Within ML-r2SCAN meta-GGA, Sc4Os3Pt [P4/mmm] is found to have an incompressibility of 175 GPa. Within ML-r²SCAN+rVV10, Sc2In2CuF15 [P-1] is found to have an incompressibility of 38.7 GPa. GaIn3P4 [P-4m2] was studied in ML-r²SCAN+rVV10, where its incompressibility equals 74 GPa. Rb2ZnBr4 [P21/m] was studied in ML-r²SCAN+D4, where its incompressibility equals 13.2 GPa. Within ML-r2SCAN meta-GGA, PtY6As2Se3 [C2/m] is found to have an incompressibility of 77 GPa. RuRh6Pt [P4/mmm] was studied in ML-r2SCAN meta-GGA, where its incompressibility equals 291 GPa. Within ML-r2SCAN meta-GGA, BaAg2GeSe4 [P1] is found to have an incompressibility of 34.8 GPa. MgZr6In [Pm-3] was studied in ML-r2SCAN meta-GGA, where its incompressibility equals 89 GPa. Al3Cr5O [I4/mcm] was studied in ML-r2SCAN meta-GGA, where its incompressibility equals 105 GPa. Within ML-r2SCAN meta-GGA, Y12Si5S28 [P3] is found to have an incompressibility of 70 GPa. Within ML-r²SCAN+rVV10, Pt2Pd2Bi9Cs [P-421m] is found to have an incompressibility of 50.8 GPa. Within ML-r2SCAN meta-GGA, Ac4Sb6O19 [I23] is found to have an incompressibility of 114 GPa. Rh2Ni6CS [P4/mmm] was studied in ML-r2SCAN meta-GGA, where its incompressibility equals 215 GPa. SnPb3Te4 [R-3m] was studied in ML-r²SCAN+rVV10, where its incompressibility equals 44.4 GPa. Cu3GaS4 [Pmn21] was studied in ML-r2SCAN meta-GGA, where its incompressibility equals 87 GPa. Within ML-r2SCAN meta-GGA, Bi3AsO7 [Cmcm] is found to have an incompressibility of 137 GPa.